Properties predicted by machine learning for real and hypothetical materials (not simulated directly).

At the ML-r²SCAN level, non-crystalline Fe67B27Al6 (remark: a learned potential made the glass) shows a density (d) of 6.88 g/cc.
At the ML-r2SCAN+rVV10 level, 77.3HfO2–8.6Nb2O5–7.4Ga2O3–6.7Y2O3 glass (mol%) (remark: a learned potential made the glass) shows a density (d) of 7.88 g/cc.
According to ML-r2SCAN+rVV10, 75.8TeO2–17.4Nb2O5–6.8Bi2O3 glass (mol%) (remark: a learned potential made the glass) has a density (d) of 5.59 g/cc.
According to ML-r2SCAN+rVV10, 48.8ZrO2–22Ta2O5–29.3HfO2 glass (mol%) (remark: a learned potential made the glass) has a density (d) of 7.37 g/cc.
At the ML-r2SCAN+rVV10 level, amorphous Al68Cu25Hf7 oxide (remark: a learned potential made the glass) shows a density (d) of 4.33 g/cc.
According to ML-r2SCAN+rVV10, Sb11Ge24Te46S19 glass (remark: a learned potential made the glass) has a density (d) of 4.97 g/cc.
At the ML-r2SCAN+rVV10 level, 72HfO2–18ZrO2–5.8Ta2O5–4.2SiO2 glass (mol%) (remark: a learned potential made the glass) shows a density (d) of 8.40 g/cc.
At the ML-r2SCAN+rVV10 level, 31.2La2O3–25Al2O3–43.8ZrO2 glass (mol%) (remark: a learned potential made the glass) shows a density (d) of 5.23 g/cc.
At the ML-r2SCAN+rVV10 level, 60.9In2O3–13Ga2O3–26.1SnO2 glass (mol%) (remark: a learned potential made the glass) shows a density (d) of 6.65 g/cc.
At the ML-r2SCAN+rVV10 level, amorphous In26Te52As22 (remark: a learned potential made the glass) shows a density (d) of 5.61 g/cc.
At the ML-r2SCAN+rVV10 level, amorphous Zn45In35Al20 oxide (remark: a learned potential made the glass) shows a density (d) of 5.61 g/cc.
At the ML-r2SCAN+rVV10 level, 57.1ZrO2–23.6Ta2O5–15Al2O3–4.3Lu2O3 glass (mol%) (remark: a learned potential made the glass) shows a density (d) of 6.30 g/cc.